Surrogate-model predictions

formula, functional, remark, result
Nb-ended Nb2AlC(0001)/Pt3Sn(111) interface, estimated r2SCAN+rVV10, "this method has passed no lab check, and failed one on pairs that react", interface separation energy 4.9 J/m2
Mo2C(111) (Pbcn) on a HfSiS(001) (P4/nmm) substrate, estimated r2SCAN+rVV10, -, work of separation per unit area 2 J/m2